Neural-network predictions for possibly hypothetical materials.

We ran ML-r2SCAN meta-GGA on BiCo₃Mg₂ in R-3m, rhombohedral and found that its hyperbolic window width is 0.000 eV.